Compound; Symmetry; Case; Method; Remark; Result
K₂Ga₂As₂O₇; P3̄m1; -; ML-DFT (r2SCAN); -; shear modulus G 23.7 GPa
CaRu6Al4; P-6m2; -; ML-DFT (r2SCAN); -; plasma energy ħω_p 3.49 eV
ErGa3 on AlN(000-1); -; -; ML-r2SCAN with HSE06 band edges; "this method failed a lab check; 4f levels left out"; Ec − EF at the interface 2.40 eV
Bi₂CoSnO₆; R3̄m; -; ML-r2SCAN+U; -; electron effective mass m* 0.71 m_0
MoAlGe₂(110); P4₂nm; -; ML-DFT (r2SCAN); -; E_vac − EF 4.25 eV
Fm-3m LiCl(100) on C2/m Gd3BiO3(001); -; -; ML-r2SCAN+rVV10; this method failed a lab check; work of separation 0.54 J/m²
LaY₀.₂₅Sc₀.₇₅O₃–LaIn₀.₅Sc₀.₅O₃ heterointerface on a (001) LaSc₀.₂₅In₀.₇₅O₃ substrate; -; -; an ML model of a dielectric-dependent hybrid + spin-orbit coupling; this method failed a lab check; conduction-band offset (second layer minus the first layer) 0.10 eV
ThGeO₄; I4₁/a; -; ML-hybrid DFT (HSE06); -; estimated energy gap 6.14 eV
Y₅AlGeTe₆Se₂; P2₁; -; ML-DFT (r2SCAN); -; shear modulus G 30.1 GPa
YCoSn₃(001); I4mm; -; ML-DFT (r2SCAN); -; γ_surf 0.73 J/m²
KBC4N4; I41/a; -; ML-DFT (r2SCAN); -; electron effective mass m* 11.7 m_0
In₀.₆₂₅Al₀.₃₇₅N–Mg₀.₂₅Cd₀.₁₂₅Zn₀.₆₂₅O heterointerface on a (101̄0) Cd₀.₁₈₇₅Zn₀.₈₁₂₅O substrate; -; -; ML-HSE06 + spin-orbit coupling; this method failed a lab check; conduction-band offset (second layer minus the first layer) 0.37 eV
Y₂RuIrGa(211); Imm2; -; ML-DFT (r2SCAN); -; E_vac − EF 3.47 eV
Zr5BN4; R-3m; neutral B vacancy, B-rich; ML-DFT (r2SCAN); -; defect formation enthalpy ΔHf 1.22 eV
CuGaTe₂(110)/cubic ZnS(110); -; -; ML-r2SCAN+rVV10 with HSE06 band edges; -; valence-band offset (film minus the substrate) 1.71 eV
AgGaS₂(101)/Ca₄Al₆O₁₃(100); -; -; ML-r2SCAN+rVV10 with HSE06 band edges; -; valence-band offset (film minus the substrate) 1.63 eV